| Crystal | Space group | System | Theory | Remark | Result |
|---|---|---|---|---|---|
| TbAlFeSi2 | C2/m | - | ML-r²SCAN | - | B0 108 GPa |
| Ba0.5Ca0.5Hf0.25Sn0.75O3/SrSnO3 on KNbO3(001) | - | - | an ML model of a dielectric-dependent hybrid + SOC | this method failed a lab check | valence-band edge of Ba0.5Ca0.5Hf0.25Sn0.75O3 above that of SrSnO3 0.03 eV |
| TeO3(0001)/Cu2CdSiTe4(103) heterojunction, fit 3 | - | - | ML-r2SCAN+rVV10 with HSE06 band edges | - | valence-band edge of TeO3 above that of Cu2CdSiTe4 -2.90 eV |
| IrTe2 contact to 1L GeSe | - | - | ML-r2SCAN+rVV10 | - | ideal work of separation (unrelaxed) 0.40 J/m² |
| GaPO4(10-10)/Al5C3N(0001) heterojunction | - | - | ML-r2SCAN+rVV10 with HSE06 band edges | - | valence-band edge of GaPO4 above that of Al5C3N -5.12 eV |
| As20Se38Te42 glass | - | - | ML-r2SCAN+rVV10 | a learned potential made the glass | density 5.06 g cm⁻³ |
| Si–N–H glass (45 at.% Si, 24 at.% N and 31 at.% H, density 1.958 g/cm³) | - | - | ML-r2SCAN+rVV10 | a learned potential made the glass | E-modulus 71 GPa |
| In10Ag5As5Se4S6 | C2221 | - | ML-HSE | - | predicted bandgap energy 0.85 eV |
| K2NaYGaF7 | P-3m1, trigonal | - | ML-r²SCAN | - | effective mass of electrons 0.92 m_e |
| V(110) on MgTiO3(10−14) (ilmenite structure) | - | - | ML-r2SCAN+rVV10 | this method failed a lab check | work of interfacial separation per unit area 2.42 J/m² |
| (0001)-oriented scandium sulfate surface | R-3c, rhombohedral | from the bulk band edges | ML-HSE | - | IP 8.94 eV |
| La3MgSi3Pd3 | Pmn21, orthorhombic | Pd_Si + Si_Pd antisite pair, charge: 0 | ML-r²SCAN | - | energy cost of swapping two nearby atoms 0.64 eV |
| CsICl2(10-11)/InPS4(100) heterojunction | - | - | ML-r2SCAN+rVV10 with HSE06 band edges | - | valence-band edge of CsICl2 above that of InPS4 0.34 eV |
| KNaZnCoTe2 | P-4m2, tetragonal | - | ML-HSE06+D3 | - | predicted bandgap energy 1.76 eV |
| Fr2Al2P2O7 | Imm2, orthorhombic | - | ML-r²SCAN | - | effective mass of electrons 0.75 m_e |
| europium oxyfluoride | P4/nmm, tetragonal | magnesium on the europium site (Mg(Eu)) | ML-r2SCAN with HSE06 band edges | further charges may be stable | acceptor level (−/0) above Ev 1.35 eV |
| strontium tin bromide (Sr4SnBr4) | C2/m, monoclinic | - | ML-r2SCAN+rVV10 | - | effective mass of electrons 0.45 m_e |
| ZnIrB4C16N16 | C2/m, monoclinic | - | ML-HSE06 with spin-orbit coupling where it matters, averaged at 300 K, over all directions | - | average hole effective mass (HSE06) 10.4 m_e |
| BaGa4Sb2O12 | I4/m, tetragonal | - | ML-r²SCAN | - | high-frequency dielectric constant 3.67 |
| AlAs0.1875Sb0.8125/InP0.5625Sb0.4375 heterojunction, strained to GaSb (001) | - | - | ML-HSE06 + SOC | this method failed a lab check | conduction-band edge of InP0.5625Sb0.4375 above that of AlAs0.1875Sb0.8125 -0.82 eV |
| aluminum tantalate | C2/m, monoclinic | boron on the oxygen site (B(O)) | ML-r2SCAN with HSE06 band edges | further charges may be stable | acceptor level (−/0) above Ev 3.65 eV |
| Ba2Sr7Ti7GaGe8 | P4/nmm, tetragonal | - | ML-GGA-PBEsol | - | electron-phonon resistivity at 300 K 99 uOhm cm |
| Zn0.4375Mg0.5625S0.875Se0.125/AlAs0.5625P0.4375 heterojunction, strained to GaAs (001) | - | - | ML-HSE06 + SOC | this method failed a lab check | conduction-band edge of AlAs0.5625P0.4375 above that of Zn0.4375Mg0.5625S0.875Se0.125 -0.27 eV |
| Bi3IrSi4Te12 | R3, rhombohedral | - | ML-r2SCAN+rVV10 | - | formation energy per atom -0.17 eV/atom |